Machine-learning estimates, not calculations

We ran ML-predicted r2SCAN+rVV10 on P63/mmc Zr(10-10) on P-3m1 PtSe2(0001) and found that its work of separation (WoS) is 2.41 J/m^2.
We ran ML-predicted r2SCAN+rVV10 on tetragonal BaO$_{2}$(110)/hexagonal BN(0001) and found that its work of separation (WoS) is 0.42 J/m^2.
We ran ML-predicted r2SCAN+rVV10 on P63/mmc MgMoN2(10-10) on Cm ScAl3N4(010) [wurtzite (11-20)] and found that its work of separation (WoS) is 1.38 J/m^2.
When cubic TaN(100)/ε-ZnO$_{2}$H$_{2}$(001) is calculated with ML-predicted r2SCAN+rVV10 (remark: this method failed a lab check: work of separation), the work of separation (WoS) is 1.35 J/m^2.
We ran ML-predicted r2SCAN+rVV10 on Cmcm NiB(110) on Cmcm ZrGe2(010) and found that its work of separation (WoS) is 4.02 J/m^2.
We ran ML-predicted r2SCAN+rVV10 on P6/mmm YGa2(0001) on Fm-3m Co2MnSn(100) and found that its work of separation (WoS) is 3.68 J/m^2.
When cubic MgSe$_{2}$(100)/cubic PbSe(110) is calculated with ML-predicted r2SCAN+rVV10, the work of separation (WoS) is 0.4 J/m^2.
When Fd-3m HfMo2(100) on P-31m PbSb2O6(10-12) is calculated with ML-predicted r2SCAN+rVV10 (remark: this method failed a lab check: work of separation), the work of separation (WoS) is 4.21 J/m^2.
When Pnnm In4Se3(010) on Pm-3m RbAu(100) is calculated with ML-predicted r2SCAN+rVV10, the work of separation (WoS) is 0.46 J/m^2.
We ran ML-predicted r2SCAN+rVV10 on tetragonal V$_{5}$Si$_{3}$(100)/bcc Ta(110) and found that its work of separation (WoS) is 4.58 J/m^2.
We ran ML-predicted r2SCAN+rVV10 on fcc Co(111)/monoclinic Ni$_{3}$Sn$_{4}$(001) and found that its work of separation (WoS) is 2.9 J/m^2.
We ran ML-predicted r2SCAN+rVV10 on trigonal Tm$_{2}$O$_{2}$S(01-11)/trigonal MgI$_{2}$(0001) and found that its work of separation (WoS) is 0.23 J/m^2.
When rock-salt NiO(100)/cubic CaO(100) is calculated with ML-predicted r2SCAN+rVV10, the work of separation (WoS) is 0.73 J/m^2.
We ran ML-predicted r2SCAN+rVV10 on TaN(10-11) (P-6m2)/rhombohedral KTbS$_{2}$(10-14) (remark: this method failed a lab check: work of separation) and found that its work of separation (WoS) is 1.98 J/m^2.
We ran ML-predicted r2SCAN+rVV10 on tetragonal Ti$_{2}$N(110)/half-Heusler NdPdBi(110) (remark: this method failed a lab check: work of separation) and found that its work of separation (WoS) is 2.69 J/m^2.
We ran ML-predicted r2SCAN+rVV10 on δ-Ni$_{2}$Si(100)/TiO$_{2}$(101) (I4$_{1}$/amd) (remark: this method failed a lab check: work of separation) and found that its work of separation (WoS) is 1.21 J/m^2.
When cubic TaIr$_{3}$(111)/tetragonal Mn$_{2}$Au(001) is calculated with ML-predicted r2SCAN+rVV10, the work of separation (WoS) is 4.11 J/m^2.
We ran ML-predicted r2SCAN+rVV10 on cubic Ag$_{2}$O(100)/SiO$_{2}$(100) (I-42d) and found that its work of separation (WoS) is 2.78 J/m^2.
When Au(001)/HfO$_{2}$(110) (polar orthorhombic hafnia structure) is calculated with ML-predicted r2SCAN+rVV10 (remark: this method failed a lab check: a work of adhesion's change between two substrates), the interfacial cleavage energy is 1.12 J/m^2.
We ran ML-predicted r2SCAN+rVV10 on orthorhombic PtGe$_{2}$(010)/bcc W(110) and found that its work of separation (WoS) is 3.58 J/m^2.
When tetragonal AgLaOS(001)/orthorhombic In$_{4}$Se$_{3}$(010) is calculated with ML-predicted r2SCAN+rVV10, the work of separation (WoS) is 0.66 J/m^2.
We ran ML-predicted r2SCAN+rVV10 on orthorhombic Pd$_{7}$Se$_{4}$(010)/tetragonal TiGa$_{3}$(001) and found that its work of separation (WoS) is 2.73 J/m^2.
When hexagonal Pd$_{2}$Ge(10-10)/orthorhombic BeSiN$_{2}$(010) is calculated with ML-predicted r2SCAN+rVV10 (remark: this method failed a lab check: work of separation), the work of separation (WoS) is 1.83 J/m^2.
When cubic HfW$_{2}$(111)/hexagonal Ti$_{2}$InN(0001) is calculated with ML-predicted r2SCAN+rVV10, the work of separation (WoS) is 6.03 J/m^2.
We ran ML-predicted r2SCAN+rVV10 on antiperovskite K$_{3}$AuO(110)/TiO$_{2}$(101) (I4$_{1}$/amd) and found that its work of separation (WoS) is 0.77 J/m^2.
When cubic FeNi$_{3}$(110)/hexagonal MnSb(10-10) is calculated with ML-predicted r2SCAN+rVV10, the work of separation (WoS) is 3.07 J/m^2.
When hexagonal ScTe(10-13)/bcc Ta(110) is calculated with ML-predicted r2SCAN+rVV10, the work of separation (WoS) is 2.48 J/m^2.
When D03 Fe$_{3}$Al(110)/cubic Co$_{2}$MnGa(110) is calculated with ML-predicted r2SCAN+rVV10, the work of separation (WoS) is 5.32 J/m^2.
When La(111)/CeO$_{2}$(110) (fluorite type) is calculated with ML-predicted r2SCAN+rVV10 (remark: this method failed a lab check: a work of adhesion's change between two substrates), the interfacial cleavage energy is 2.62 J/m^2.
We ran ML-predicted r2SCAN+rVV10 on cubic CoSi$_{2}$(110)/tetragonal CuGaS$_{2}$(110) (remark: this method failed a lab check: work of separation) and found that its work of separation (WoS) is 1.63 J/m^2.
We ran ML-predicted r2SCAN+rVV10 on cubic PbTiO$_{3}$(100)/rhombohedral Sr$_{3}$P$_{2}$O$_{8}$(0001) and found that its work of separation (WoS) is 0.83 J/m^2.
When Cu3Au(111) on Ti-ended Ti2SnC(0001) (211 MAX structure) is calculated with ML-predicted r2SCAN+rVV10 (remark: this method has passed no lab check, and failed one on pairs that react), the interfacial cleavage energy is 4.14 J/m^2.